Estimates from a network trained on simulations for known or invented materials (not simulated directly):

- Ag3Ti4Cl12 in C2/m: ML-r²SCAN+U ΔHf -1.52 eV/atom
- monoclinic MgSc2GeP4 in P2/m, no. 10: ML-r²SCAN+rVV10 ΔHf -0.93 eV/atom